Machine-learning estimates for possibly hypothetical materials (not calculations):

## P3121 BeF2(10-11) on P213 RuSi(110), fit 2
ML-r2SCAN+rVV10 with HSE06 band edges results
valence band step from RuSi to BeF₂: -6.62 eV

## R3m BaTiO3(11-20) on R-3m KErTe2(0001)
ML-r2SCAN+rVV10 with HSE06 band edges results
remark: 4f levels left out
valence band step from KErTe₂ to BaTiO₃: -3.61 eV

## SiO₂(001) [P4₁2₁2]/SnSe₂(0001)
ML-r2SCAN+rVV10 with HSE06 band edges results
valence band step from SnSe₂ to SiO₂: -2.63 eV

## Sb₂S₃(100)/MgSiN₂(010)
ML-r2SCAN+rVV10 with HSE06 band edges results
valence band step from MgSiN₂ to Sb₂S₃: 1.01 eV

## La₂Si₂O₇(011)/HfSe₃(001)
ML-r2SCAN+rVV10 with HSE06 band edges results
valence band step from HfSe₃ to La₂Si₂O₇: -0.36 eV

## Na₃OCl(100)/As₂Te₃(001)
ML-r2SCAN+rVV10 with HSE06 band edges results
valence band step from As₂Te₃ to Na₃OCl: -1.84 eV

## Pnma CaTiO3(100) on Pa-3 RuTe2(100)
ML-r2SCAN+rVV10 with HSE06 band edges results
valence band step from RuTe₂ to CaTiO₃: -2.30 eV

## AlAs(100)/Nb₂O₅(100)
ML-r2SCAN+rVV10 with HSE06 band edges results
valence band step from Nb₂O₅ to AlAs: 3.33 eV

## AlGaAs₂(112) [zincblende (110)]/AgAlSe₂(103), lattice match 3
ML-r2SCAN+rVV10 with HSE06 band edges results
valence band step from AgAlSe₂ to AlGaAs₂: 0.78 eV

## CuGaS₂(110)/tetragonal ZrO₂(100), lattice match 4
ML-r2SCAN+rVV10 with HSE06 band edges results
valence band step from ZrO₂ to CuGaS₂: 3.07 eV

## TiO₂(100) [P4₂/mnm]/Ca₅P₃O₁₂F(112̄0)
ML-r2SCAN+rVV10 with HSE06 band edges results
valence band step from Ca₅P₃O₁₂F to TiO₂: 0.74 eV

## GeSb₂Te₄(0001)/ZrS₂(0001)
ML-r2SCAN+rVV10 with HSE06 band edges results
valence band step from ZrS₂ to GeSb₂Te₄: 1.51 eV

## BaS₃(100)/Ca₃BiN(110)
ML-r2SCAN+rVV10 with HSE06 band edges results
valence band step from Ca₃BiN to BaS₃: -2.15 eV

## KBr(100)/tetragonal BaTiO₃(210)
ML-r2SCAN+rVV10 with HSE06 band edges results
valence band step from BaTiO₃ to KBr: -0.73 eV

## AlInP₂(112) [zincblende (110)]/LaTaO₄(100)
ML-r2SCAN+rVV10 with HSE06 band edges results
valence band step from LaTaO₄ to AlInP₂: 3.25 eV

## InGaP₂(112) [zincblende (110)]/Ga₂AsP(100) [zincblende (110)]
ML-r2SCAN+rVV10 with HSE06 band edges results
valence band step from Ga₂AsP to InGaP₂: -0.18 eV

## Sr₄As₂O(001)/LaCuO₂(011̄2)
ML-r2SCAN+rVV10 with HSE06 band edges results
valence band step from LaCuO₂ to Sr₄As₂O: 1.95 eV

## ε-GaSe(0001)/Ag₂SO₄(011)
ML-r2SCAN+rVV10 with HSE06 band edges results
valence band step from Ag₂SO₄ to GaSe: 0.68 eV

## Li₂Se(111)/BAs(110)
ML-r2SCAN+rVV10 with HSE06 band edges results
valence band step from BAs to Li₂Se: -0.02 eV

## P3121 Te(10-10) on R-3m Bi2Te3(0001)
ML-r2SCAN+rVV10 with HSE06 band edges results
valence band step from Bi₂Te₃ to Te: 0.69 eV

## Fm-3m PbS(100) on P-3m1 La2O3(0001)
ML-r2SCAN+rVV10 with HSE06 band edges results
valence band step from La₂O₃ to PbS: 2.10 eV

## SrNb₂O₆(010)/Li₂Se(110)
ML-r2SCAN+rVV10 with HSE06 band edges results
valence band step from Li₂Se to SrNb₂O₆: -2.59 eV

## CuInO₂(011̄2)/BAsO₄(100)
ML-r2SCAN+rVV10 with HSE06 band edges results
valence band step from BAsO₄ to CuInO₂: 4.84 eV

## Cs₂PtC₂(101̄0)/ZnPtF₆(011̄2), lattice match 2
ML-r2SCAN+rVV10 with HSE06 band edges results
valence band step from ZnPtF₆ to Cs₂PtC₂: 3.51 eV

## P21/c XeF4(100) on Fm-3m NaCl(110), fit 2
ML-r2SCAN+rVV10 with HSE06 band edges results
valence band step from NaCl to XeF₄: -1.35 eV

## MgO(100)/TlCl(110)
ML-r2SCAN+rVV10 with HSE06 band edges results
valence band step from TlCl to MgO: -0.40 eV

## I-42m Cu2CdSiTe4(001) on F-43m CdS(100)
ML-r2SCAN+rVV10 with HSE06 band edges results
valence band step from CdS to Cu₂CdSiTe₄: 0.91 eV

## Fm-3m NaF(100) on P212121 Ag2SiO3(010), fit 2
ML-r2SCAN+rVV10 with HSE06 band edges results
valence band step from Ag₂SiO₃ to NaF: -2.99 eV

## CuAlS₂(101)/Zn₂V₂O₇(021)
ML-r2SCAN+rVV10 with HSE06 band edges results
valence band step from Zn₂V₂O₇ to CuAlS₂: 2.35 eV

## Sr₃V₂O₈(0001)/LuNbO₄(110), lattice match 3
ML-r2SCAN+rVV10 with HSE06 band edges results
valence band step from LuNbO₄ to Sr₃V₂O₈: -0.36 eV

## CaI₂(0001)/SrZnO₂(001)
ML-r2SCAN+rVV10 with HSE06 band edges results
valence band step from SrZnO₂ to CaI₂: -0.63 eV

## ScNbO₄(110)/Mg₃Sb₂(101̄1)
ML-r2SCAN+rVV10 with HSE06 band edges results
valence band step from Mg₃Sb₂ to ScNbO₄: -4.66 eV